Estimates, from a fitted model

# ML-estimated energy gap [eV]; ML-estimated formation enthalpy [eV/atom]; ML-estimated Debye θ [K]
Tl2Se3 = 1.08, -0.23, 125
Lu0.88Pr0.12VO4 = 3.65, -3.14, 402
Cs2AgBi0.14Sb0.86Br6 = 2.14, -1.23, 139
CuCr0.9Ti1.1S4 = 0.44, -1.06, 362
Mo2SN2 = 1.15, -0.61, 485
PrNbO4 = 4.52, -3.39, 391
CsZnBr3 = 5.10, -1.60, 120
SnHgPSe5 = 1.63, -0.28, 156
Ba(CdN)2 (#164) = 0.97, -0.25, 310
CsZn2GaO4 = 3.94, -1.96, 343
P-1 NaTbC2O6 = 5.95, -2.37, 423
Te0.3825PbSe0.35S0.2O0.0675 (#225) = 0.38, -0.47, 168
Lu2HgSe4 = 1.27, -1.50, 169
Pnma La0.98Gd0.02FeO3 = 2.13, -2.87, 470
P-3m1 Cs3Bi1.17Sb0.83Br9 = 2.42, -1.32, 125
NaSi1.7Sn0.3BH2O7 = 5.31, -2.40, 504